crystal  symmetry  functional  interband ε_2 at 0.5 eV
Ag₃Gd₉Sr  C2/m  ML-r²SCAN  61